Surrogate-model predictions

* beta-Si3N4, Be_i-P_N pair: estimated HSE06 hybrid DFT (remark: shallow levels aren't counted) (2−/0) defect level above the top of the valence band 5.14 eV
* cubic Sc2O3, Si_Sc-Nb_Sc pair: ML-estimated HSE06 hybrid DFT (remark: shallow levels aren't counted) (+/2+) defect level above the top of the valence band 4.09 eV
* α-Al2O3 in R-3c, Ni_i-Ta_Al pair: ML-estimated HSE06 hybrid DFT (remark: shallow levels aren't counted) (2+/3+) defect level above the top of the valence band 2.84 eV
* sinoite (Si2N2O), V_N-Te_N pair: ML-HSE06 hybrid DFT (remark: shallow levels aren't counted) (−/0) defect level above the top of the valence band 5.28 eV
* ordered Hf0.5Zr0.5O2 in Pc, Be_i-W_Hf pair, an ordered alloy: surrogate HSE06 hybrid DFT (remark: shallow levels aren't counted) (2+/3+) defect level above the top of the valence band 3.05 eV
* baddeleyite-type HfO2, Si_O-N_O pair: ML-HSE06 hybrid DFT (remark: shallow levels aren't counted) (5+/7+) defect level above the top of the valence band 0.57 eV
* zinc-blende BN, H_i-Re_B pair: ML-estimated HSE06 hybrid DFT (remark: shallow levels aren't counted) (0/+) defect level above the top of the valence band 3.84 eV
* wurtzite BeO in P63mc, N_O-F_O pair: surrogate HSE06 hybrid DFT (remark: shallow levels aren't counted) (2−/0) defect level above the top of the valence band 8.44 eV
* 2H-WS2 in P63/mmc, Cu_i-K_W pair: ML-predicted HSE06 hybrid DFT (remark: shallow levels aren't counted) (−/0) defect level above the top of the valence band 0.42 eV
* 2H-AlN, H_i-Ga_Al pair: ML-estimated HSE06 hybrid DFT (remark: shallow levels aren't counted) (−/+) defect level above the top of the valence band 3.28 eV
* cubic Y2O3, V_O-Nb_Y pair: estimated HSE06 hybrid DFT (remark: shallow levels aren't counted) (2+/3+) defect level above the top of the valence band 3.09 eV
* diamond cubic Si in Fd-3m, interstitial Cr next to interstitial H: ML-predicted HSE06 hybrid DFT (remark: shallow levels aren't counted) (0/+) defect level above the top of the valence band 0.24 eV
* monoclinic Ga2O3, Ta_Ga-Re_Ga pair: surrogate HSE06 hybrid DFT (remark: shallow levels aren't counted) (2+/3+) defect level above the top of the valence band 2.69 eV
* C in Fd-3m, Cl on C's site next to P on C's site: ML-estimated HSE06 hybrid DFT (remark: shallow levels aren't counted) (0/+) defect level above the top of the valence band 2.96 eV
* monoclinic ZrO2 in P21/c, Fe_i-Y_Zr pair: surrogate HSE06 hybrid DFT (remark: shallow levels aren't counted) (2−/−) defect level above the top of the valence band 5.17 eV
* cubic In2O3, Si_In-I_O pair: ML-estimated HSE06 hybrid DFT (remark: shallow levels aren't counted) (2+/4+) defect level above the top of the valence band 0.45 eV